Properties predicted by machine learning.

According to ML-r²SCAN, the (310) surface of AlGa2N3 (Cmc21) has an energy of oxygen adsorption with the regularized-restored SCAN (r²SCAN) functional of 1.43 eV. At the ML model of the study of adsorption in HSE06 (starting from r²SCAN's structures) level, the (021) surface of Ca3CdO4 (Cmmm) shows an E_ads(H) from HSE06 of 0.62 eV. At the ML-RPBE level, the Hf3ZnN(130) surface (Cmcm) shows a ΔE_OH* (RPBE) of -2.05 eV. According to ML-RPBE, the Ba3GaAlSi2(105) surface (Imm2) has a ΔE_OOH* (RPBE) of 1.58 eV. At the ML-BEEF-vdW, on RPBE's structures level, the PtCu3(111) surface (Pm-3m) shows a S adsorption energy (BEEF-vdW) of -1.09 eV. According to an ML model of the study of adsorption in HSE06 (starting from r²SCAN's structures), the (111) surface of BaGa6 (P42/nbc) has an E_ads(H) from HSE06 of -0.17 eV. According to ML-r²SCAN, the HfCSe(001) surface (P4/nmm) has an energy of fluorine adsorption with the regularized-restored SCAN (r²SCAN) functional of 1.18 eV. According to ML-RPBE, the Pd7Cu3(201) surface (C2/m) has a RPBE-calculated nitrogen adsorption energy ΔE_N* of 0.64 eV. At the ML model of the study of adsorption in HSE06+D4 (starting from r²SCAN's structures) level, the (01-12) surface of Mo2AuO (R-3m) shows an E_ads(H) from HSE06+D4 of -0.73 eV. At the ML-r²SCAN level, the ordered Ti0.5Zr0.5N(0001) surface (R-3m) shows an energy of hydrogen adsorption with the regularized-restored SCAN (r²SCAN) functional of -1.19 eV. At the ML-r²SCAN level, the (110) surface of Ru2CrSn (Fm-3m) shows an energy of hydrogen adsorption with the regularized-restored SCAN (r²SCAN) functional of -0.75 eV. At the ML-RPBE level, the MnNi3Ge2(21-30) surface (P63/mmc) shows a ΔE_COOH* (RPBE) of -0.63 eV. According to ML-RPBE, the Ti2NbAuC(201) surface (P4/mmm) has a RPBE-calculated hydrogen adsorption energy ΔE_H* of -0.80 eV. At the ML model of the study of adsorption in HSE06+D4 (starting from r²SCAN+rVV10's structures) level, the ordered Sn0.75Ge0.25Se(11-20) surface (R3m) shows an E_ads(S) from HSE06+D4 of 0.34 eV. At the ML-RPBE level, the Ta5Sn2C4(015) surface (Pmm2) shows a ΔE_OH* (RPBE) of -1.10 eV. At the ML-RPBE level, the BaGe2(01-11) surface (P-3m1) shows a RPBE-calculated nitrogen adsorption energy ΔE_N* of 0.45 eV. According to an ML model of the study of adsorption in HSE06+D4 (starting from r²SCAN's structures), the (10-14) surface of KBiO2 (R-3m) has an E_ads of H2O (HSE06+D4) of -0.65 eV. At the ML-RPBE level, the (011) surface of Zr3As (Cmcm) shows a ΔE_CO* (RPBE) of -2.89 eV. At the ML model of the study of adsorption in HSE06 (starting from r²SCAN's structures) level, the (010) surface of BiTaO4 (Pnna) shows an E_ads(H) from HSE06 of 0.56 eV. At the ML-RPBE level, the WFe6Si(210) surface (P4/mmm) shows a RPBE-calculated hydrogen adsorption energy ΔE_H* of -0.70 eV. At the ML-RPBE level, the Th2Ge(001) surface (I4/mcm) shows a RPBE-calculated oxygen adsorption energy ΔE_O* of -2.83 eV. At the ML model of the study of adsorption in HSE06+D4 (starting from r²SCAN's structures) level, the BaSrHf2O6(102) surface (P4/mmm) shows an E_ads of CO (HSE06+D4) of -0.76 eV. According to ML-r²SCAN, the (210) surface of NbSi (Pnma) has an energy of oxygen adsorption with the regularized-restored SCAN (r²SCAN) functional of -1.10 eV. At the ML-r²SCAN level, the VPdB(113) surface (Cmcm) shows an energy of oxygen adsorption with the regularized-restored SCAN (r²SCAN) functional of -1.89 eV. At the ML-RPBE level, the CrGaS4(010) surface (Cmmm) shows a RPBE-calculated hydrogen adsorption energy ΔE_H* of -0.23 eV. At the ML model of the study of adsorption in HSE06+D4 (starting from r²SCAN's structures) level, the Zr3VC4(201) surface (Cmmm) shows an E_ads(S) from HSE06+D4 of -1.54 eV. At the ML-RPBE level, the (01-12) surface of ScNb2Tc2 (R-3m) shows a RPBE-calculated hydrogen adsorption energy ΔE_H* of -0.87 eV. According to an ML model of the study of adsorption in HSE06+D4 (starting from r²SCAN's structures), the HfWC2(10-14) surface (R-3m) has an E_ads of CO (HSE06+D4) of -1.14 eV. According to ML-r²SCAN, the Sc6Fe2Sn(100) surface (Immm) has a r2SCAN Ead(OH) of -2.80 eV. According to ML-RPBE, the Ge2NiZn3(01-18) surface (R-3m) has a RPBE-calculated hydrogen adsorption energy ΔE_H* of 0.00 eV. At the ML model of the study of adsorption in HSE06+D4 (starting from r²SCAN's structures) level, the (201) surface of Ag3O4 (Cmmm) shows an E_ads(N) from HSE06+D4 of 1.63 eV. At the ML model of the study of adsorption in HSE06 (starting from r²SCAN+rVV10's structures) level, the BaYScTe4(101) surface (Pnma) shows an E_ads(O) from HSE06 of -0.08 eV.